| crystal | functional | spacing [Å] |
|---|---|---|
| In(101) on La2O3(0001) (A-type sesquioxide structure) | ML-r2SCAN+rVV10 | 2.6 |